## a-SiO2/a-HfO2 (oxide layer: 50% Ge + 50% Sr)
ML-r2SCAN meta-GGA results
remark: a learned potential made the glass; this method failed a lab check; the HfO2 is largely crystalline
gate threshold voltage shift: -0.63 V

## Ba2BeAsP (space group Pmmn)
ML-HSE06 hybrid DFT results
electronic dielectric constant: 8.0

## P42/nmc HfO2(100) on F-43m CdSe(110)
ML-r2SCAN+rVV10 with HSE06 band edges results
valence-band offset (HfO2 minus CdSe): -2.1 eV

## TiPt8 contact to CdSe(0001)
ML-r2SCAN meta-GGA results
areal energy density of the interface: 0.9 J m-2

## PtCoO2 contact to GaAs(100)
ML-r2SCAN with HSE06 band edges results
remark: this method failed a lab check
electron barrier height: 0.8 eV

## β-Ga2O3/β-(Al0.625Ga0.375)2O3 heterostructure (substrate: β-ScLuO3(001))
an ML model of a dielectric-dependent hybrid+SOC results
remark: this method failed a lab check
conduction-band offset (β-Al1.25Ga0.75O3 minus β-Ga2O3): 1.2 eV

## bilayer CuC2Te2O6F6
ML-r2SCAN+rVV10 results
remark: this method failed a lab check
work of adhesion (Wad): 0.28 J m-2

## Cr2GeS4 (space group Pnma), (121) surface, from the bulk band edges
ML-r2SCAN meta-GGA results
ionization energy: 5.5 eV

## a-Ge0.6Sb0.18S0.22
ML-r2SCAN+rVV10 results
remark: a learned potential made the glass
energy of formation ΔEf: 0.0 eV atom⁻¹

## (33-1) Na4Sr2GeP4 surface (space group Cc)
ML-r2SCAN meta-GGA results
ionization energy: 2.8 eV

## CuZn(OH)3Cl (space group P21/m)
ML-r2SCAN+U results
hole effective mass: 4 m_0

## SrCuP2O7 (space group P21/c), (100) surface
ML-r2SCAN meta-GGA results
γ_surf: 0.7 J m-2

## Ti4C2H (space group Fd-3m), (110) surface
ML-RPBE results
DFT-RPBE CO adsorption energy: -3.0 eV

## Na2MnBi2Se3S3 (space group C2/m), V_{Mn} center, growth conditions giving the lowest defect formation energy
ML-r2SCAN+rVV10 with HSE06 band edges results
remark: further charges may be stable
E_form (EF at midgap): 1.5 eV

## Rh(111) on PbWO4(101) (scheelite structure)
ML-r2SCAN+rVV10 with HSE06 band edges results
electron barrier height: 2.2 eV

## Sc(0001)/WSi2N4 monolayer junction
ML-r2SCAN+rVV10 with HSE06 band edges results
remark: this method failed a lab check
electron barrier height: 0.1 eV